Rough figures, taken from calculations and perturbed at random

* monoclinic HfO2, nearest-neighbor N_O–Mg_Hf pair: approximate HSE06 ε(+/0) − E_v 1.97 eV